# Predictions of a model fitted to DFT for known or invented materials (not simulated directly)

[ML-r²SCAN shifted to the HSE06 gap + spin-orbit coupling] Bi₂AuCs₅ [R-3m, #166]: refractive index n (λ = 589 nm) = 3.5